Learned estimates of DFT results (not simulated directly):

Crystal  Symmetry  Theory  Debye temperature [K]
Fe-Mn-Ga compound Fe2MnGa6  Pbam, orthorhombic  ML-r2SCAN  390
Cd3Ge5P6  I-43m, cubic  ML-r2SCAN  330
Pd5Mn  C2/m  ML-r2SCAN  312
Th-Fe-Ca compound Th2FeCa  Pnma, orthorhombic  ML-r2SCAN  173
Ti3CSb  Cmcm, orthorhombic  ML-r2SCAN  475
In3SiO6  R-3, rhombohedral  ML-r2SCAN  429
Sr3PtAs4  Immm  ML-r2SCAN+rVV10  239
La-Rh-Ta compound La4RhTa3  Pmm2, orthorhombic  ML-r2SCAN  169
Hf-Al-Zn-Pt compound HfAl18Zn12Pt3  P4/mmm, tetragonal  ML-r2SCAN  353
C8H16Mn3S6O16  P-1  ML-r2SCAN+U+rVV10  347
lithium superoxide  Pnnm, orthorhombic  ML-r2SCAN  635
ordered Cd0.5Mg0.5Se  P3m1, trigonal  ML-r2SCAN+rVV10  207